formula	functional	remark	work of separation [J/m²]
R-3m KLaS2(10-14) on Pca21 ZrO2(210)	ML-r2SCAN+rVV10	this method failed a lab check	1.1
PdCoO2(0001) [R-3m] covered by bismuth disulfide (10-1) [C2/m]	ML-r2SCAN+rVV10	this method failed a lab check	3.1